# Neural-network predictions (not first-principles results)

Al₂HgS₄ (210) (space group Fd3̄m, No. 227) | ML-r2SCAN+rVV10 | E_surf: 0.71 J m-2
Cd0.9375Mg0.0625S0.5625Te0.4375/InAs on Al0.5625Ga0.4375Sb(001) | ML-HSE06+SOC (remark: this method failed a lab check) | hole barrier from Cd₀.₉₃₇₅Mg₀.₀₆₂₅S₀.₅₆₂₅Te₀.₄₃₇₅ into InAs: -0.51 eV
SSeSi (space group C2/m, No. 12), sulfur-site nitrogen | ML-r2SCAN+rVV10 with HSE06 band edges (remark: further charges may be stable) | (0/-) defect level above the top of the valence band: 1.20 eV
Ca6Y4NbVZn12 (space group P4/mmm) | ML-r2SCAN meta-GGA | incompressibility: 53 GPa
BeKN (space group Cmce, No. 64) | ML-r2SCAN meta-GGA | incompressibility: 52 GPa
GaInO₆Zn₃ (space group R3m, No. 160), gallium-site magnesium | ML-r2SCAN with HSE06 band edges (remark: further charges may be stable) | (0/-) defect level above the top of the valence band: 0.63 eV
Ag₂Mg(SN₄)₂·2H₂O (space group P1̄, No. 2) | ML-r2SCAN meta-GGA | predicted energy gap: 3.29 eV
GeO₂Sn (0001) (space group R3̄m, No. 166) | ML-r2SCAN meta-GGA | work function Φ: 4.00 eV